Estimates from a network trained on simulations for materials that may not exist (not simulated directly):

At the ML-HSE06 with spin–orbit coupling level, AlAs0.6875Sb0.3125/In0.4375Al0.4375Ga0.125As on InP(001) (remark: this method failed a lab check) shows a valence band step from In$_{0.4375}$Al$_{0.4375}$Ga$_{0.125}$As to AlAs$_{0.6875}$Sb$_{0.3125}$ of 0.12 eV.
According to ML-r2SCAN+rVV10, amorphous Si41Ga38Zn21 oxide (remark: a learned potential made the glass) has an elastic modulus of 78 GPa.
According to ML-DFT-r2SCAN, LaY3(BO3)4 (R32) has a ΔE$_{f}$ of -3.33 eV atom⁻¹.
At the ML model of a dielectric-dependent hybrid with spin–orbit coupling level, La$_{0.5}$Bi$_{0.5}$Al$_{0.25}$Sc$_{0.75}$O$_{3}$/KTa$_{0.75}$Nb$_{0.25}$O$_{3}$, strained to PbTiO$_{3}$ (001) (remark: this method failed a lab check) shows a valence band step from KTa$_{0.75}$Nb$_{0.25}$O$_{3}$ to La$_{0.5}$Bi$_{0.5}$Al$_{0.25}$Sc$_{0.75}$O$_{3}$ of 1.07 eV.
At the ML-DFT-r2SCAN level, the (100) surface of Bi$_{5}$FeRh$_{4}$O$_{15}$ (C2/m) shows an E$_{surf}$ of 0.87 J/m2.
According to ML-r2SCAN+rVV10, Pt(001) on top of YF$_{3}$(001) (β-YF3 type) (remark: this method failed a lab check) has a work of interfacial separation per unit area of 0.71 J/m2.
According to ML-DFT-r2SCAN, CsCr(CO$_{3}$)$_{2}$ (R-3) has an ε$_{∞}$ (r2SCAN) of 3.06.
At the ML-DFT-r2SCAN level, amorphous SiO$_{2}$/HfO$_{2}$ with a mixed-oxide dipole layer (75% Ra, 25% Po) (remark: a learned potential made the glass; this method failed a lab check; the HfO2 is largely crystalline) shows a ΔV$_{T}$ of -1.387 V.
According to ML-DFT-r2SCAN, BaYWS4 (P-1) has an electron band mass of 0.91 m0.
According to ML-DFT-r2SCAN, RhPt$_{6}$Zn (P4/mmm) has a bare plasma frequency ω$_{pl}$ of 5.14 eV.
At the ML-DFT-r2SCAN level, the (103) surface of Pt$_{5}$MgCo$_{4}$ (P4/mmm) shows an E$_{surf}$ of 1.86 J/m2.
According to ML-r2SCAN with hybrid band edges, amorphous As0.7Sc0.3O2.2 on InGaP2 (remark: a learned potential made the glass; this method failed a lab check) has a conduction-edge offset (As$_{0.7}$Sc$_{0.3}$O$_{2.2}$ relative to InGaP$_{2}$) of 1.63 eV.